Calculated results with some random noise added

[approximate hybrid DFT (HSE06)] diamond-cubic germanium, complex of substitutional Si and an O interstitial: binding energy for Si(Ge)^{×} + O(i)^{×} -> (Si(Ge)-O(i))^{×} (positive if bound) = 1.3 eV